Formula  Symmetry  Case  Method  Result
RbTl<sub>2</sub>InCl<sub>6</sub>  R-3  -  ML-r2SCAN+rVV10  m<sub>h</sub>* 3.5 m_e
SrGa2O(CrO3)2  R32  -  ML-DFT (r2SCAN)  m<sub>h</sub>* 15.1 m_e
NiFeAs<sub>4</sub>O<sub>8</sub>  P-4b2  -  ML-r2SCAN+U  m<sub>h</sub>* 21.7 m_e
Li<sub>4</sub>CoSiO<sub>6</sub>  C2  -  ML-r2SCAN+U  m<sub>h</sub>* 3.03 m_e
Cs<sub>4</sub>AlInP<sub>2</sub>Se<sub>13</sub>  I4/mmm  carriers: holes  ML-HSE06 with spin-orbit coupling where it matters, averaged at 300 K, over all directions  average hole effective mass (HSE06) 2.45 m_e
V<sub>7</sub>Cd<sub>2</sub>PtO<sub>20</sub>  P-1  -  ML-r2SCAN+U  m<sub>h</sub>* 11.0 m_e
Y<sub>2</sub>H<sub>7</sub>C<sub>13</sub>SeBr<sub>6</sub>Cl<sub>4</sub>  Pnma  -  ML-r2SCAN+rVV10  m<sub>h</sub>* 3.8 m_e
C<sub>6</sub>F<sub>8</sub>Cl<sub>2</sub>P<sub>4</sub>S<sub>2</sub>  P2<sub>1</sub>/c  -  ML-r2SCAN+rVV10  m<sub>h</sub>* 4.5 m_e